Neural-network predictions for materials that may not exist (not calculations)

With ML-r²SCAN, we obtain for a trigonal Sr-Ga compound Sr$_2$Ga$_7$(0001) slab (P$\bar{3}$m1, #164) a work function of 3.17 eV.
Calculations on orthorhombic hafnium nickel germanide (HfNi$_5$Ge$_2$) (Immm, #71) with ML-r²SCAN yield a K$_0$ of 187 GPa.
With ML-r²SCAN, we obtain for a single Al ↔ Au site swap in monoclinic Y-Au-Al compound YAu$_6$Al (C2/m, #12) (charge: 0) an energy required to interchange two atoms on nearby lattice sites of 0.42 eV.
With ML-r²SCAN, we obtain for a monoclinic Mn-Al-Ga compound Mn$_8$Al$_2$Ga(100) slab (C2/m, #12) a specific surface energy of 1.66 J m-2.
Calculations on a monoclinic Ca$_2$BiSbO$_6$(001) slab (C2/m, #12) (from the bulk band edges) with ML-HSE06 yield a VBM depth below vacuum of 4.43 eV.
Calculations on the (110) face of SrPbLa2Ga2O8 (P21, monoclinic) with ML-r²SCAN yield a VBM depth below vacuum of 5.31 eV.
With ML-r²SCAN+rVV10, we obtain for amorphous Si–Ca–Zr–O–N (24.9 at.% Si, 8.4 at.% Ca, 3.3 at.% Zr, 60.2 at.% O and 3.2 at.% N) (remark: a learned potential made the glass) a formation energy per atom (E$_{form}$) of -3.02 eV atom⁻¹.
Calculations on triclinic Ba$_4$Sc$_7$HfCo$_4$AsS$_{23}$ (P1, #1) with ML-r²SCAN yield an ε$_{elec}$ from r2SCAN of 7.94.
With ML-r²SCAN+rVV10 with HSE06 band edges, we obtain for Ti-ended PbTiO$_3$(100) (tetragonal perovskite type) covered by W(110) a Φ$_{Bn}$ of 0.41 eV.
Calculations on the (110) face of cubic zirconium nitride (Zr$_4$N$_3$) (I$\bar{4}$3d, #220) with ML-r²SCAN yield a work function of 3.08 eV.
With ML-HSE06 + spin-orbit coupling, we obtain for In$_{0.125}$Ga$_{0.875}$As$_{0.625}$Sb$_{0.375}$/In$_{0.5}$Al$_{0.5}$As$_{0.5}$Sb$_{0.5}$ on GaSb(001) (remark: this method failed a lab check) a conduction-band edge of In$_{0.5}$Al$_{0.5}$As$_{0.5}$Sb$_{0.5}$ above that of In$_{0.125}$Ga$_{0.875}$As$_{0.625}$Sb$_{0.375}$ of 0.56 eV.
Calculations on Cl substituting for O in orthorhombic ZnWO$_3$F$_2$ (Cmcm, #63) with ML-r²SCAN with HSE06 band edges (remark: further charges may be stable) yield a (+1/0) charge transition level above the VBM of 3.86 eV.
With ML-r²SCAN, we obtain for YAu6Ga (C2/m) a G of 19.2 GPa.
Calculations on monoclinic Sr$_{12}$Co$_2$Pt$_2$AuC$_4$ (C2/m, #12) with ML-r²SCAN yield a G of 15.4 GPa.
Calculations on trigonal zinc manganese ruthenium oxide (ZnMnRuO$_6$) (P$\bar{3}$1c, #163) with ML-r²SCAN+U (remark: without LO-TO splitting) yield a top zone-centre optical mode of 709 cm^-1.
With ML-r²SCAN+rVV10, we obtain for a neutral vacant Pa site in orthorhombic FrLa$_3$PaAuS$_8$ (Cmcm, #63) (Pa-rich) an E$_f$ of 8.76 eV.